Formula; Method; Interface energy [J/m²]
Cd2SeTe(110) with an Au3Zn overlayer; ML-r2SCAN; 0.5
H-terminated diamond(111) with a Ru2B3 overlayer; ML-r2SCAN; 1.2
Si(110) with a Nb3Rh overlayer, with Mg segregated at the interface; ML-r2SCAN; 0.0
LaPd5 on GaN(10-10); ML-r2SCAN; 0.7
BeTe(001) with an YZn overlayer; ML-r2SCAN; -0.8
InAlAs2(001) with a Pd3P overlayer; ML-r2SCAN; 0.5
AlGaSb2(001) with a LaRu2 overlayer; ML-r2SCAN; -1.0
AlAs(001) with a Zr3Si2 overlayer; ML-r2SCAN; 0.5
ZnO(10-10) with an ErH2 overlayer; ML-r2SCAN; -4.0
O-terminated diamond(111) with a HfNi2Si2 overlayer; ML-r2SCAN; -5.4
InGaP2(001) with a VSi2 overlayer; ML-r2SCAN; 1.4
InP(001) with a CaSi overlayer; ML-r2SCAN; -0.5
YAg on InAs(110); ML-r2SCAN; -1.5
AlGaAs2(001) with a Ta5Sb4 overlayer; ML-r2SCAN; 1.0
BAs(110) with a LaSi2 overlayer; ML-r2SCAN; 0.2
BP(001) with a Pt3Sn overlayer; ML-r2SCAN; 0.5
Ga2AsP(001) with an Os overlayer; ML-r2SCAN; 1.9
RhGa on BP(110); ML-r2SCAN; 1.6
ZnSe(110) with a MgLa overlayer; ML-r2SCAN; -2.8
Ge(001) with a Pd5B2 overlayer; ML-r2SCAN; 0.3
PtSn2 on AlGaAs2(001); ML-r2SCAN; 0.8
ZnO(0001) with an YB12 overlayer; ML-r2SCAN; -2.0
ZnO(10-10) with a VPd3 overlayer; ML-r2SCAN; 0.9
O-terminated diamond(111) with a W overlayer; ML-r2SCAN; -3.4